Rough figures, taken from calculations and perturbed at random

{"formula": "baddeleyite-type HfO2", "case": "pair made of substitutional Y on the Hf site and the Li interstitial", "xc": "approximate HSE06", "E_bind for neutral defects (positive = bound) [eV]": 4.79}
{"formula": "low quartz (O2Si)", "case": "pair made of substitutional Al on the Si site and substitutional Ga on the Si site", "xc": "approximate HSE06", "E_bind for (Al_Si-Ga_Si)[0] from Al_Si[0] + Ga_Si[0] (positive = bound) [eV]": 0.68}
{"formula": "monoclinic O2Zr", "sg": "P2_1/c, #14", "case": "pair made of substitutional Sr on the Zr site and substitutional Sr on the Zr site", "xc": "approximate HSE06", "remark": "the host may rearrange around Sr_Zr–Sr_Zr(0); the host may rearrange around Sr_Zr(0)", "E_bind for neutral defects (positive = bound) [eV]": 1.58}